{"formula": "ordered Cs2Na0.5Li0.5BiF6", "sg": "R-3m", "xc": "ML-r²SCAN", "ab-plane hole mass [m0]": 5.8}
{"formula": "BaScHO2", "sg": "P3221", "xc": "ML-r²SCAN", "ab-plane hole mass [m0]": 3.5}
{"formula": "AcSeI", "sg": "P4/nmm", "xc": "ML-r²SCAN", "ab-plane hole mass [m0]": 1.21}
{"formula": "Y3BiO6", "sg": "R-3", "xc": "ML-r²SCAN", "ab-plane hole mass [m0]": 3.5}